amorphous Ta45Sc29Sb26 oxide | an ML model of a learned potential | density: 5.53 g/cm³